1. Ga2CrF8 (space group C2/m): ML-r²SCAN+U distance to the next valence band of its spin 1.674 eV